# Properties predicted by machine learning

With ML-r2SCAN+U and HSE06, we obtain for Cu9FeHf6O23 (P-1, #2) an ε_inf of 5.32. With ML-hybrid DFT (HSE06), we obtain for HfZnMgO4 (P63, #173) an ε_inf of 3.44. With ML-hybrid DFT (HSE06), we obtain for RbAmGeS4 (P21) an ε_inf of 4.58. Calculations on Y5As2O10Br (C2/m) with ML-DFT (r2SCAN) yield an ε_inf of 4.12.